Estimated by a model fitted to DFT

Task: estimate the estimated r²SCAN+rVV10 result for RhTe (10-10) on an InGaP2 (100) [zincblende (110)] substrate (remark: this method failed a lab check: work of separation).
Answer: work of separation per unit area 1.32 J/m^2